Surrogate-model predictions

Crystal & Functional & Remark & Work of separation [J/m²] \\
\hline
CoGa₃(001) (P4₂/mnm) on a SrHBr(001) (P4/nmm) substrate & surrogate r2SCAN+rVV10 & this method failed a lab check: work of separation & 0.4 \\
CoSi₂(111) (Fm-3m) on a HfH₂(112) (I4/mmm) substrate & surrogate r2SCAN+rVV10 & - & 2.66 \\
Fm-3m Al(111) on I-42d AgGaSe2(110) & surrogate r2SCAN+rVV10 & this method failed a lab check: work of separation & 0.8 \\
Ir₄Si₅(001) (P2₁/m) on a Li(100) (Im-3m) substrate & surrogate r2SCAN+rVV10 & - & 2.39 \\
Ba₂NF(0001) (R-3m) on a BaCu₂Se₂(100) (Pnma) substrate & surrogate r2SCAN+rVV10 & - & 0.85 \\
Pnma TcP3(100) on Pna21 ZnSiN2(010) & surrogate r2SCAN+rVV10 & - & 1.96 \\
Rb₂SnCl₆(111) (Fm-3m) on a SrIn₂P₂(0001) (P6₃/mmc) substrate & surrogate r2SCAN+rVV10 & - & 1.04 \\
Pt₅Se₄(001) (P2₁/c) on a MnGa(001) (P4/mmm) substrate & surrogate r2SCAN+rVV10 & - & 2.56 \\
CaS(100) (Fm-3m) on a ZnAs₂(100) (P2₁/c) substrate & surrogate r2SCAN+rVV10 & - & 0.39 \\
Fm-3m Fe3Si(100) on Fm-3m Co2MnGa(110) & surrogate r2SCAN+rVV10 & - & 4.53 \\
WC(10-10) (P-6m2) on a PtTe(0001) (R-3m) substrate & surrogate r2SCAN+rVV10 & - & 1.08 \\
R-3m HgIn(01-12) on P-421m BaS3(001) & surrogate r2SCAN+rVV10 & this method failed a lab check: work of separation & 0.5 \\
R-3m RbYS2(0001) on P4/nmm NdOCl(001) & surrogate r2SCAN+rVV10 & - & 0.18 \\
Nb₃Te(100) (Pm-3n) on a KHoS₂(10-14) (R-3m) substrate & surrogate r2SCAN+rVV10 & this method failed a lab check: work of separation & 1.25 \\
Ta(100) (Im-3m) on an IrSi(101) (Pnma) substrate & surrogate r2SCAN+rVV10 & - & 4.53 \\
I4/mcm Zr2Si(101) on R-3m RbDyO2(10-14) & surrogate r2SCAN+rVV10 & this method failed a lab check: work of separation & 1.43 \\
La(001) coating on PtSi(210) & surrogate r2SCAN+rVV10 & this method has passed no lab check, and failed one on pairs that react & 3.18 \\
Be(0001) (P6₃/mmc) on a CdTe(110) (F-43m) substrate & surrogate r2SCAN+rVV10 & this method failed a lab check: work of separation & 0.61 \\
Cmcm Pd3S(111) on Fm-3m DyH2(111) & surrogate r2SCAN+rVV10 & - & 2.6 \\
Mo₂C(010) (Pbcn) on a ZrH₂(101) (I4/mmm) substrate & surrogate r2SCAN+rVV10 & - & 3.09 \\
CuAl₂(101) (I4/mcm) on a Ga(100) (Cmce) substrate & surrogate r2SCAN+rVV10 & - & 1.72 \\
CaCrO₄(100) (I4₁/amd) on a CaSO₄(100) (Cmcm) substrate & surrogate r2SCAN+rVV10 & - & 0.95 \\
Pd(001) coating on polar orthorhombic hafnia-structured ZrO₂(210) & surrogate r2SCAN+rVV10 & this method failed a lab check: a work of adhesion's change between two substrates & 1.41 \\
ZrH₂(112) (I4/mmm) on a Li(110) (Im-3m) substrate & surrogate r2SCAN+rVV10 & - & 1.55 \\